ML estimates for real and hypothetical materials (not first-principles results).

| Compound | Symmetry | System | Method | Percentage of lattice thermal conductivity from wave-like tunnelling |
|---|---|---|---|---|
| Te$_{2}$SO$_{7}$ | Pmn2$_{1}$ | at a temperature of 300 K | ML-r2SCAN+rVV10 | 16.0 |